# Properties predicted by machine learning (not simulated directly)

ML-r2SCAN+SOC run on tetragonal Ta₂Co₂GaSb (I4̄2d) finished: spin splitting Δ_CB = 0 meV